{"formula": "tetragonal In4Te5S2", "sg": "I41md", "case": "(1 0 0) surface plane", "xc": "ML-r²SCAN+rVV10", "ionization potential [eV]": 5.4}
{"formula": "monoclinic Y4O3(BO3)2", "sg": "P21/c", "case": "(1 0 1) surface plane", "xc": "ML-DFT-r2SCAN", "ionization potential [eV]": 6.0}
{"formula": "orthorhombic BaAu2GeS4", "sg": "I222", "case": "(1 0 1) surface plane", "xc": "ML-DFT-r2SCAN", "ionization potential [eV]": 5.1}
{"formula": "orthorhombic La4Fe3S9", "sg": "Pnma", "case": "(1 0 0) surface plane", "xc": "ML-DFT-r2SCAN", "ionization potential [eV]": 4.6}
{"formula": "Ba2GeS2Se2", "sg": "R-3", "case": "(10-11) surface", "xc": "ML-r²SCAN+rVV10", "ionization potential [eV]": 5.0}
{"formula": "hexagonal NaGeSb", "sg": "P63mc", "case": "(10-10) surface plane", "xc": "ML-DFT-r2SCAN", "ionization potential [eV]": 3.5}
{"formula": "rhombohedral Mg3Be4ON4", "sg": "R-3m", "case": "(01-11) surface plane", "xc": "ML-DFT-r2SCAN", "ionization potential [eV]": 4.1}
{"formula": "monoclinic ScTi3N5", "sg": "Cm", "case": "(1 0 0) surface plane", "xc": "ML-r²SCAN+rVV10", "ionization potential [eV]": 4.8}